Surrogate-model predictions

Within ML-estimated r2SCAN+rVV10, Hf (0001) deposited on rock salt-type BaO (001) (remark: this method failed a lab check: a work of adhesion's change between two substrates) is found to have a work of separation of 1.5 J/m².
Rh (111) deposited on cubic perovskite-type SrVO3 (110) was studied in ML-estimated r2SCAN+rVV10 (remark: this method has passed no lab check, and failed one on pairs that react), where its work of separation equals 1.4 J/m².